According to ML-r2SCAN, La₂RaO₄ (Pnma) has a shear modulus of 40.8 GPa.

At the ML-r2SCAN level, Hf2Ta2Ti2C3O4 (R-3m) shows a shear modulus of 95 GPa.